Surrogate-model predictions for known or invented materials (not calculations).

Within ML-r2SCAN+rVV10, the (1 0 1) facet of BaAgInSn2 (No. 119) is found to have a γ_surf of 0.68 J/m².
KSc18Te21 (No. 189) was studied in ML-hybrid DFT (HSE06), where its predicted VBM–CBM gap equals 0.00 eV.
Within ML-r2SCAN+rVV10, melt-quenched amorphous 22.4Nb2O5-40PbO-19.2B2O3-18.4La2O3 (mol%) (remark: a learned potential made the glass) is found to have a mass density of 5.79 g cm⁻³.
V6RuGa (No. 200) was studied in ML-r2SCAN+rVV10, where its B0 equals 218 GPa.
Within ML-hybrid DFT (HSE06), the (010) surface of Nd2S3 (C2/m) (from the bulk band edges) (remark: 4f levels left out) is found to have an IP of 5.41 eV.
Ni2SbTe2 (No. 194) was studied in ML-r2SCAN+rVV10, where its Drude plasma frequency equals 3.78 eV.
Phosphorus incorporated on the silicon sublattice in TiFeRuSi (No. 216) was studied in ML-hybrid DFT (HSE06) (remark: further charges may be stable), where its trap level Et − Ev (+/0) equals 1.28 eV.
Fluorine incorporated on the sulfur sublattice in CaB4S7 (No. 31) was studied in ML-hybrid DFT (HSE06) (remark: further charges may be stable), where its trap level Et − Ev (+/0) equals 2.85 eV.
Within ML-r2SCAN+rVV10 with HSE06 band edges, a SrNb2O6(101)/ZnMg2As2(0001) (P-3m1) heterostructure is found to have a VBM of SrNb2O6 relative to ZnMg2As2 of -4.16 eV.
The (11-20) facet of MoAl15C8 (No. 156) was studied in ML-DFT (r2SCAN), where its work function Φ equals 3.99 eV.
Within ML-DFT (r2SCAN), melt-quenched amorphous 59HfO2-20.5Al2O3-20.5SiO2 (mol%) (remark: a learned potential made the glass) is found to have a static relative permittivity of 12.4.
PbMg15Zn8Se16S8 (No. 1) was studied in ML-r2SCANh, where its predicted VBM–CBM gap equals 2.65 eV.
Within ML-DFT (r2SCAN), the interchange of one Co atom and one Ge atom in Y8Co3Ge6C10 (No. 83) (charge: 0) is found to have a close anti-site pair energy of 2.08 eV.
A dilute Pt solute in Pd (Fm-3m) was studied in ML-DFT (r2SCAN), where its ΔH_sol (elemental solute reference) equals -0.10 eV.
melt-quenched amorphous Si13Ge21Te57S9 was studied in ML-hybrid DFT (HSE06) (remark: a learned potential made the glass), where its predicted gap without tail states equals 1.49 eV.
Ta6Ga7 (No. 123) was studied in ML-DFT (r2SCAN), where its αV/3 at 300 K equals 9.4 10⁻⁶/K.
OsO2(110) (rutile structure) with a Tl(0001) overlayer was studied in ML-r2SCAN+rVV10 (remark: this method failed a lab check), where its interface separation energy equals 1.53 J/m².
Within ML-r2SCAN+rVV10, amorphous Al72Sr28 oxynitride with 81% N (remark: a learned potential made the glass) is found to have a ΔE_form of -1.70 eV per atom.
a-Nb57W19La24 was studied in ML-DFT (r2SCAN) (remark: a learned potential made the glass; the modulus is about 15% above a fully relaxed glass's), where its Young's modulus (Y) equals 61 GPa.
a LaNi2(110)/SrTiO3(100) stack was studied in ML-r2SCAN+rVV10 (remark: this method failed a lab check), where its work of separation per unit area equals 2.44 J/m².
The (3 2 1) facet of ZrTe2Ga4 (No. 139) was studied in ML-DFT (r2SCAN), where its work function Φ equals 4.24 eV.
Within ML-DFT (r2SCAN), Nb3TeBr3Cl4 (No. 156) is found to have a shear modulus of 12.6 GPa.
Within ML-DFT (r2SCAN), La9Zn8In3Ag11 (No. 123) is found to have a shear modulus of 22.0 GPa.
amorphous SiO2/HfO2 with a mixed-oxide dipole layer (75% La, 25% Ac) was studied in ML-DFT (r2SCAN) (remark: a learned potential made the glass; this method failed a lab check; the HfO2 is largely crystalline), where its threshold voltage shift equals -0.637 V.